Machine-learning estimates, not calculations

CuInS2(110) (I-42d)/AlInP2(100) (P-4m2) [zincblende (110)] interface by ML-predicted r²SCAN+rVV10 → work of separation per unit area 1.7 J m⁻²